Approximate values from a learned model for possibly hypothetical materials:

ML-r2SCAN gives V_Pd× in Mg2Pd [I4/mmm] (Pd-rich limit) a defect formation enthalpy ΔHf of 1.89 eV.
ML-r2SCAN predicts that Nd39N41 [P4mm] has a bulk modulus B of 127 GPa.
ML-r2SCAN predicts that iron dissolved at low concentration in W [Im-3m] has a solution energy referenced to the solute's elemental chemical potential of 0.96 eV.
ML-r2SCAN gives the (001) face of Ti3MnC4 [Pmmn] a hydrogen adsorption energy calculated with the r²SCAN functional of -0.34 eV.
ML-r2SCAN gives Sr2RhN2 [I4/mmm] a Drude plasma energy ħΩ_p of 1.71 eV.
ML-r2SCAN predicts that Sc4N [Cmce] has a bulk modulus B of 76 GPa.
ML-r2SCAN predicts that the (001) face of HfRhZn2 [Pmmn] has a surface energy of 1.54 J/m².
ML-r2SCAN gives the (001) face of CaPd6CdC [P4mm] a WF of 3.75 eV.
ML-PBEsol gives Mo3RhB3 [Cmcm] an E_form of -0.49 eV per atom.
ML-r2SCAN predicts that Ta3Os on top of Al2O3, with 7 O/nm² at the interface (remark: a learned potential made the glass; this method failed a lab check) has an EWF of 4.31 eV.
an ML model of a dielectric-dependent hybrid + SOC gives Ba0.5Pb0.5HfO3/La0.5Y0.5ScO3 on BiScO3(001) (remark: this method failed a lab check) a band offset VBM(Ba0.5Pb0.5HfO3) − VBM(La0.5Y0.5ScO3) of 0.44 eV.
ML-r2SCAN gives OsRu on top of ZrO2, with 7 O/nm² at the interface (remark: a learned potential made the glass; this method failed a lab check) an EWF of 5.38 eV.
ML-r2SCAN gives Mg2MnPd6 [P4_2/mnm] a bulk modulus B of 138 GPa.
ML-r2SCAN+rVV10 predicts that the (10-2) face of BaAl(HAsO4)(AsO4)·2H2O [P2_1] has an IP of 6.86 eV.
ML-r2SCAN predicts that crystalline Mn3Ru on top of Al2O3 (remark: a learned potential made the glass; this method failed a lab check) has an EWF of 4.51 eV.
ML-HSE06 gives NiSi64 [P-43m] a predicted band gap of 0.83 eV.
ML-r2SCAN+rVV10 gives the (10-12) surface of SrCa2S3 [P-3m1] a surface energy of 0.59 J/m².
ML-r2SCAN predicts that CuZn on top of Al2O3 (remark: a learned potential made the glass) has an unrelaxed Wad of 0.84 J/m².
ML-r2SCAN+rVV10 gives melt-quenched amorphous S61Te34Bi5 (remark: a learned potential made the glass) a formation energy of 0.11 eV per atom.
ML-r2SCAN predicts that melt-quenched amorphous Si0.83Sc0.14Ta0.03O1.25N0.46 (remark: a learned potential made the glass) has a predicted energy gap including band tails of 3.18 eV.
ML-HSEsol gives Ca5Cu2SeBr16 [Cm] a static εr of 7.9.
ML-HSE06 predicts that Fr2LiNbS4 [P-1] has a predicted band gap of 3.34 eV.
ML-r2SCAN+rVV10 predicts that the rock-salt HoN (100)/tetragonal Bi2O2Se (101) interface (remark: this method failed a lab check) has an interfacial work of separation of 0.87 J/m².
ML-r2SCAN+rVV10 with HSE06 band edges gives a tetragonal Hf3Si2 (100) contact on cubic HfO2 (111) (remark: this method failed a lab check) an n-SBH of 1.21 eV.